Estimates from a network trained on simulations.

At the ML-HSE06 with spin–orbit coupling level, In0.0625Al0.9375As0.5625P0.4375/Ga0.5In0.5P, strained to GaAs0.5P0.5 (001) (remark: this method failed a lab check) shows a conduction band offset (In0.5Ga0.5P relative to In0.0625Al0.9375As0.5625P0.4375) of 0.31 eV.

At the ML-r2SCAN+rVV10 level, amorphous Ta37B32Si31 oxide (remark: a learned potential made the glass) shows a formation energy of -2.84 eV per atom.